Machine-learning estimates, not calculations

[ML-predicted r2SCAN+rVV10] Pt(001)–YB2(10−11) interface (remark: this method has passed no lab check, and failed one on pairs that react): interfacial work of separation = 4.41 J/m^2